Compound; Symmetry; Functional; Result
trigonal Li2MgHfZrN4; P3m1; ML-r2SCAN meta-GGA; bulk elastic modulus 156 GPa
rhombohedral Ti2VAu2 (10-11) surface; R-3m; ML-r2SCAN meta-GGA; workfunction 3.76 eV